- Rb13Ac3Sc6Cr2S22 (space group C2/m): ML-r2SCAN+rVV10 shifted to the HSE06 gap threshold energy for direct absorption of 10 per micrometer 4.1 eV
- Cr8IrC7 (space group P-6m2): ML-DFT (r2SCAN) (remark: probably metallic, and in good metals electrons carry most of the heat) glass limit of κ_lat 2.5 W/(m·K)
- Zr8Co (space group I4/m): ML-DFT (r2SCAN) spectral width of the hyperbolic regime 0.00 eV
- Zr4C2GaTe (space group P-6m2): ML-DFT (r2SCAN) cell volume per atom 18 Å^3/atom